Properties predicted by machine learning for known or invented materials (not first-principles results).

BiLaF<sub>6</sub> (space group P321) | ML-DFT-r2SCAN | estimated band gap 5.88 eV
Sr<sub>3</sub>Pd<sub>7</sub>Sc<sub>2</sub> (space group R-3m) | ML-DFT-r2SCAN | estimated band gap 0.00 eV
RaGa<sub>2</sub>O(BO<sub>3</sub>)<sub>2</sub> (space group R32) | ML-DFT-r2SCAN | estimated band gap 4.50 eV
ZnCoWO<sub>5</sub> (space group P2/c) | ML-r2SCAN+U | estimated band gap 2.68 eV
NaRaP<sub>3</sub>O<sub>9</sub>·3H<sub>2</sub>O (space group P-1) | ML-DFT-r2SCAN | estimated band gap 6.03 eV
Ca<sub>3</sub>IrO<sub>5</sub> (space group Amm2) | ML-DFT-r2SCAN | estimated band gap 0.00 eV
CeBiHf<sub>10</sub>O<sub>24</sub> (space group P1) | ML-r2SCAN+U | estimated band gap 0.75 eV
NbZrCo<sub>2</sub>V<sub>2</sub>Zn<sub>2</sub> (space group Pm) | ML-DFT-r2SCAN | estimated band gap 0.00 eV
AgZnIn<sub>2</sub> (space group R-3m) | ML-DFT-r2SCAN | estimated band gap 0.00 eV
Pd<sub>7</sub>AuP<sub>2</sub> (space group I4/mmm) | ML-DFT-r2SCAN | estimated band gap 0.00 eV
Y<sub>4</sub>AlSe<sub>3</sub> (space group Pm-3m) | ML-DFT-r2SCAN | estimated band gap 0.00 eV
La<sub>2</sub>Pd<sub>3</sub>Ga<sub>9</sub> (space group C2/c) | ML-DFT-r2SCAN | estimated band gap 0.00 eV
Ca<sub>14</sub>InSi<sub>6</sub>P<sub>9</sub> (space group P1) | ML-DFT-r2SCAN | estimated band gap 0.85 eV
Ba<sub>11</sub>Ti<sub>8</sub>O<sub>26</sub>(O<sub>2</sub>) (space group P1) | ML-r2SCAN+U | estimated band gap 2.54 eV
SnTe<sub>2</sub>O<sub>7</sub> (space group C2/m) | ML-r2SCAN+U | estimated band gap 2.36 eV
Sr<sub>2</sub>CuO<sub>2</sub>I (space group R-3m) | ML-r2SCAN+rVV10 | estimated band gap 2.86 eV
Sc<sub>2</sub>InN<sub>2</sub> (space group R3m) | ML-DFT-r2SCAN | estimated band gap 0.00 eV
TaCr7Bi16O32 (space group C2/m) | ML-DFT-r2SCAN | estimated band gap 0.00 eV
SrGaBi (space group P3m1) | ML-r2SCAN+rVV10 | estimated band gap 0.00 eV
orthorhombic Ra2HoMoO6 (space group Pnna) | ML-r2SCAN+U (remark: 4f levels left out) | estimated band gap 0.92 eV
Nb4AlC2N (space group P-6m2) | ML-DFT-r2SCAN | estimated band gap 0.00 eV
MgNb<sub>2</sub>CO<sub>8</sub> (space group I-4) | ML-DFT-r2SCAN | estimated band gap 3.21 eV
AgAuSc<sub>2</sub>O<sub>4</sub> (space group P2/c) | ML-r2SCAN+rVV10 | estimated band gap 2.18 eV
TaRe<sub>2</sub>B (space group Cmcm) | ML-DFT-r2SCAN | estimated band gap 0.00 eV